Approximate values from a learned model for materials that may not exist

Calculations on SrCa3Al2V2O12 (P-6m2) with ML-HSE06 (remark: without LO-TO splitting) yield a highest phonon wavenumber at q = 0 (without LO–TO splitting) of 941 cm^-1.
Calculations on amorphous Si26Te53S21 with ML-r2SCAN with HSE06's shift (remark: a learned potential made the glass; this method failed a lab check) yield a predicted Tauc-plot optical bandgap of 1.1 eV.
Calculations on the (010) surface of TlSrAsO4 (P212121, no. 19) with ML-r2SCAN yield a surface formation energy of 0.5 J m⁻².
Calculations on a-Hf0.47Al0.25Ba0.24Si0.04O1.635 with ML-r2SCAN+rVV10 (remark: a learned potential made the glass) yield a density of 6.6 g cm⁻³.
With ML-r2SCAN, we obtain for Bi2Ga2Te5 (P-3m1, no. 164) a room-temperature resistivity of 120 μΩ·cm.
With ML-r2SCAN with HSE06 band edges, we obtain for Si (111) contacted by LaPb3, with Pt segregated at the interface (remark: this method failed a lab check) a barrier height ΦBn of 0.4 eV.
With ML-r2SCAN+rVV10 with HSE06 band edges, we obtain for cubic TmAu (100)/monoclinic SrSiO3 (100) (remark: this method failed a lab check; 4f levels left out) a barrier height ΦBn of 0.9 eV.
Calculations on fcc Pd (100)/pyrite-type RuTe2 (110), fit 3 with ML-r2SCAN+rVV10 with HSE06 band edges (remark: this method failed a lab check) yield a barrier height ΦBn of -0.2 eV.
Calculations on the amorphous HfO2/Ca3Ti interface, interfacial oxygen 2 nm⁻² with ML-r2SCAN (remark: a learned potential made the glass; this method failed a lab check) yield an effective metal work function of 3.3 eV.
Calculations on a VN (100) contact to ML WSSe (S side down) with ML-r2SCAN+rVV10 with HSE06 band edges (remark: this method failed a lab check) yield a barrier height ΦBn of 0.2 eV.
With ML-r2SCAN+rVV10, we obtain for the (10-14) surface of Bi3InSn2Se8 (R3c, no. 161) an IP of 4.9 eV.
Calculations on the (40-3) surface of Ta21Se4S3 (C2/m, no. 12) with ML-LDA yield an electron work function of 4.1 eV.
Calculations on Ca2Rh5Ge4 (Fmmm, no. 69) with ML-r2SCAN yield a plasma energy of 3.7 eV.
With ML-r2SCAN, we obtain for the (51-2) surface of BaSi(AsO4)2 (C2/m, no. 12) (from the bulk band edges) an IP of 8.2 eV.
With ML-PBEsol, we obtain for the (012) surface of ZnInIr21Pd9 (Pmmm, no. 47) an electron work function of 5.3 eV.
Calculations on BeAl15Hf7AsO40 (P1, no. 1) with ML-r2SCAN yield a modulus of rigidity of 124 GPa.